Estimated by a model fitted to DFT

formula & method & work per unit area to separate the interface into two free surfaces [J/m²] \\
\hline
KCl(110) on top of Bi₂S₃(100) & ML-estimated r2SCAN+rVV10 & 0.26 \\